Please note that all values here are machine-learned estimates of the indicated method's results, not actual calculations or measurements. Some random noise has been added.

The short answer is that the surrogate HSE06 defect binding energy (pair and separate parts all uncharged, positive means bound) for substitutional Pd on the Ti site next to interstitial C in rutile TiO2 is 2.2 eV.
Evaluating the neutral-pair binding energy (positive when the pair is more stable than its separate neutral parts) for an interstitial Au atom and the Cl_i defect side by side in wurtzite GaN with surrogate HSE06 gives 0.5 eV.
Based on surrogate HSE06, the pair binding energy (neutral charge states, negative if unbound) for the 1NN complex of the Ta interstitial with one H atom in an interstitial position in SiC (P63mc) is estimated at 1.9 eV.
Result for SnO with a single W atom replacing Sn sitting right next to one C atom in place of a host Sn atom (remark: all defects neutral), surrogate HSE06 level, defect-pair binding energy: 1.0 eV.
The surrogate HSE06 functional places the pairwise binding energy for the nearest-neighbour pair of the Pd_Zn substitutional defect and the Zn monovacancy in ZnO (remark: all defects neutral) at about 2.2 eV.
System: B at a site normally held by Ga paired with the F-on-Sb substitution at nearest-neighbour distance in GaSb; functional: surrogate HSE06; defect binding energy (pair and separate parts all uncharged, positive means bound): 0.1 eV.
